Machine-learning estimates, not calculations

{"formula": "CuAu(101)/Ti3AlN(110) stack", "xc": "surrogate r2SCAN+rVV10", "ideal work of separation [J m-2]": 3.73}
{"formula": "IrO2(100)/Zn(0001) stack", "xc": "surrogate r2SCAN+rVV10", "ideal work of separation [J m-2]": 2.42}
{"formula": "Rb2PtCl6(111)/CaF2(111) stack", "xc": "surrogate r2SCAN+rVV10", "ideal work of separation [J m-2]": 0.3}
{"formula": "Pnnm RuSb2(010) on R-3m TlSbTe2(01-12)", "xc": "surrogate r2SCAN+rVV10", "ideal work of separation [J m-2]": 0.74}
{"formula": "NbRu(110)/Hf2Si(211) stack", "xc": "surrogate r2SCAN+rVV10", "ideal work of separation [J m-2]": 4.66}
{"formula": "YPt2(110)/Cs2TeCl6(110) stack", "xc": "surrogate r2SCAN+rVV10", "remark": "this method failed a lab check: work of separation", "ideal work of separation [J m-2]": 1.35}
{"formula": "Nb5Se4(110)/cubic La(111) stack", "xc": "surrogate r2SCAN+rVV10", "ideal work of separation [J m-2]": 1.91}
{"formula": "ZrSi(010)/SrNbO3(101) stack", "xc": "surrogate r2SCAN+rVV10", "ideal work of separation [J m-2]": 1.7}
{"formula": "Cu2SnTe3(010)/NdTe(100) stack", "xc": "surrogate r2SCAN+rVV10", "ideal work of separation [J m-2]": 0.78}
{"formula": "Mo(100)/AgCd2GaS4(100) stack", "xc": "surrogate r2SCAN+rVV10", "remark": "this method failed a lab check: work of separation", "ideal work of separation [J m-2]": 2.75}
{"formula": "CoAl(110)/NbSi2(0001) interface", "xc": "surrogate r2SCAN+rVV10", "remark": "this method has passed no lab check, and failed one on pairs that react", "ideal work of separation [J m-2]": 4.06}
{"formula": "NaLuS2(10-14)/Rb2Se(110) stack", "xc": "surrogate r2SCAN+rVV10", "ideal work of separation [J m-2]": 0.56}
{"formula": "Cu2SnTe3(010)/Ga2Se3(010) stack", "xc": "surrogate r2SCAN+rVV10", "remark": "this method failed a lab check: work of separation", "ideal work of separation [J m-2]": 0.36}
{"formula": "Nb3B4(001)/Al(100) stack", "xc": "surrogate r2SCAN+rVV10", "ideal work of separation [J m-2]": 3.52}
{"formula": "P6/mmm AlB2(0001) on R-3m KSmS2(0001)", "xc": "surrogate r2SCAN+rVV10", "remark": "this method failed a lab check: work of separation", "ideal work of separation [J m-2]": 0.33}
{"formula": "BaMg2Bi2(10-11)/Sr3As4(010) stack", "xc": "surrogate r2SCAN+rVV10", "ideal work of separation [J m-2]": 0.61}